Learned estimates of DFT results (not calculations).

ML-r2SCAN+U run on Gd3NpFe3O12 (R-3) finished: conduction-band effective mass = 5.8 m_e